Estimates, from a fitted model

Columns: ML-estimated band gap [electronvolts]; ML-estimated T_m [kelvin]; ML-estimated characteristic Debye temperature [kelvins]; ML-estimated formation enthalpy [eV/atom]
Cs<sub>2</sub>Cr<sub>3</sub>S<sub>10</sub> 1.30 1087 216 -0.8
Zr0.95Y0.05O1.971 5.42 2568 560 -3.8
LaTa<sub>0.2</sub>Nb<sub>0.8</sub>O<sub>4</sub> 4.17 1971 382 -3.5
CsBiO<sub>3</sub> 2.29 1104 197 -1.3
Ce<sub>4</sub>GaS<sub>9</sub>As 2.08 1599 279 -1.9
Sr2Sb2Se7 1.35 961 186 -0.9
KYAs<sub>2</sub>O<sub>7</sub> 5.03 1409 350 -2.3
Sr<sub>3</sub>ClS<sub>3</sub>O<sub>8</sub> 5.40 1193 329 -2.4